Task: estimate the ML-r²SCAN with HSE06 band edges result for the interface between ScSe and Ge (111) (remark: this method failed a lab check).
Answer: n-type Schottky barrier height 0.6 eV

Task: estimate the ML-r2SCAN meta-GGA result for the F2Tc (112) surface (space group I4/mmm, tetragonal).
Answer: electron work function 4.9 eV

Task: estimate the ML-r2SCAN meta-GGA result for a-Zn0.81Al0.19O1.095 (remark: a learned potential made the glass).
Answer: low-frequency dielectric constant 11

Task: estimate the ML-r²SCAN+rVV10 result for PbLuCuS3 (space group P1, triclinic).
Answer: B0 60 GPa

Task: estimate the ML-r²SCAN+rVV10 result for Mn2Te2S (space group R-3m, rhombohedral).
Answer: rigidity modulus 17 GPa

Q: What does ML-r2SCAN meta-GGA give for SrSnS2 (space group R-3m, rhombohedral)?
A: The estimated bandgap is 1.7 eV.

Q: What does ML-r²SCAN+U give for CsThSe2F (space group P21/m, monoclinic)?
A: The average electron effective mass is 1.3 mₑ.

Task: estimate the ML-r2SCAN meta-GGA result for AcZr15Sc3Sn2 (space group P6/mmm, hexagonal).
Answer: estimated bandgap 0.0 eV